Machine-learning estimates, not calculations

GaN, Ag_int^+1, wurtzite | ML-estimated r2SCAN | long-range migration barrier 0.79 eV
sinoite (Si2N2O), H interstitial beside In replacing a Si atom | surrogate HSE06 | binding energy (positive if they attract) (In_Si(-1) + H_i(-1) → In_Si–H_i(-2)) -0.47 eV